Calculated results with some random noise added

formula & symmetry & case & method & remark & result \\
\hline
Cu2O & Pn-3m & complex of a single Cl atom replacing O and the Na_Cu substitutional defect at nearest-neighbour separation & approximate HSE06 & Cl_O–Na_Cu(-1) has rearranged away from the named sites & +1/-1 charge-state transition energy above the VBM 0.96 eV \\
diamond & - & substitutional P on the C sublattice & approximate HSE06 & - & +1/0 ionization level above the VBM 5.12 eV \\
wurtzite ZnO & - & Cl_O-V_Zn pair & approximate HSE06 & - & thermodynamic charge transition level (0/-1) from the valence band 0.55 eV \\
monoclinic ZrO2 & - & nearest-neighbor pair of an extra, interstitial oxygen atom and titanium at a zirconium site & approximate HSE06 & - & transition level for +1/0 relative to the VBM 1 eV \\
baddeleyite-type HfO2 & - & complex of In at a Hf site and Lu substituting for Hf & approximate HSE06 & the host may rearrange around In_Hf–Lu_Hf(0) & 0/-2 ionization level above the VBM 1.26 eV \\
bixbyite In2O3 & - & substitutional F on the O sublattice next to N on the O site & approximate HSE06 & - & transition level above valence band (+1/0) 1.81 eV \\
cubic Sc2O3 & Ia-3 & N occupying one O site adjacent to F at a site normally held by O & approximate HSE06 & - & +3/+2 level relative to the VBM 1.63 eV \\
MgO & Fm-3m & Li_Mg-Ti_Mg complex & approximate HSE06 & - & position of the +1/0 level above the VBM 3.09 eV \\